Surrogate-model predictions for possibly hypothetical materials (not calculations).

compound, space group, case, theory, result
MgZrN₂, Pnma, T = 300 K, ML-r²SCAN, isotopically pure κ_ph 22.5 W/m-K
Pa₂Zn₂Ag₄Sn₂Se₁₃, Pm, temperature: 300, ML-r²SCAN+rVV10, r2SCAN-BTE orientationally averaged lattice thermal conductivity at 300 K in the isotopically pure limit 0.60 W/m-K
Tm2Si2O7, Pnma, at 300 K, ML-r²SCAN, isotopically pure κ_ph 7.1 W/m-K
SrNb₂(P₂O₇)₂, P1̄, T = 300 K, ML-r²SCAN+U, isotopically pure κ_ph 1.72 W/m-K
Ge₃As₂PdS₇, Cm, T = 300 K, ML-r²SCAN+rVV10, isotopically pure κ_ph 3.3 W/m-K
VO2, C2/c, at 300 K, ML-r²SCAN+U, isotopically pure κ_ph 14.2 W/m-K
HoScS₃, Pnma, T = 300 K, ML-r²SCAN, isotopically pure κ_ph 1.91 W/m-K
SrLi₂Ga₄Te₂S₆, I2₁2₁2₁, T = 300 K, ML-r²SCAN, isotopically pure κ_ph 1.33 W/m-K